Estimated by a model fitted to DFT

crystal, space group, case, theory, migration barrier [eV]
wurtzite BeO, -, "migration of the Cr interstitial, q=+1", surrogate HSE06, 1.25
Si, Fd-3m, "W migration by the vacancy mechanism, diamond-cubic, on Si's site, paired with a vacancy of Si, charge -1", ML-estimated HSE06, 1.99
TiO2, I41/amd, "Ba migration by the vacancy mechanism, anatase, on Ti's site, paired with a vacancy of Ti, charge -6", ML-predicted r2SCAN, 2.25
bixbyite In2O3, -, "migration of the Cr interstitial, q=+1", ML-estimated HSE06, 0.8
CdTe, F-43m, "Co migration by the interstitial mechanism, zinc-blende, charge +2", estimated r2SCAN, 0.44
4H-SiC, -, "migration of the Ti interstitial, q=+1", ML-predicted r2SCAN, 3.03
rutile GeO2, -, "migration of the Sb interstitial, q=+3", ML-predicted r2SCAN, 1.87
Al2O3, R-3c, "Ni migration by the interstitial mechanism, corundum, charge +1", estimated r2SCAN, 2.08
BAs, F-43m, "Sr migration by the vacancy mechanism, zinc-blende, on B's site, paired with a vacancy of B, charge -4", surrogate r2SCAN, 3.78
zincblende GaP, -, "migration of the Sn interstitial, q=0", ML-predicted HSE06, 1.01
diamond-cubic Ge, -, "migration of the Cu interstitial, q=+2", surrogate r2SCAN, 0.18
bixbyite Y2O3, -, "migration of the Cu interstitial, q=+2", estimated r2SCAN, 0.88
SrTiO3, I4/mcm, "F migration by the interstitial mechanism, tetragonal, charge +1", ML-predicted r2SCAN, 1.7
zincblende ZnTe, -, "Va_Zn-mediated Zr_Zn diffusion, q=0", surrogate r2SCAN, 1.45
fluorite-type NiSi2, -, Va_Ni-mediated Ge_Ni diffusion, ML-predicted r2SCAN, 3.21
diamond-cubic C, -, "Va_C-mediated Lu_C diffusion, q=-1", estimated r2SCAN, 9.57